Formula  Symmetry  Functional  Result
Rb2Hg(CP)4  Fd-3m  ML-r²SCAN+rVV10  predicted Eg^SOC 3.99 eV
Zn2Pt3O8  C2/m  ML-r²SCAN  phonon band centre 380 cm⁻¹
Li2IrF6  P42/mnm  ML-r²SCAN shifted to the HSE06 gap  double refraction for 589 nm light 0.083
CaTiPt2Al  I-4m2  ML-r²SCAN  ΘD 239 K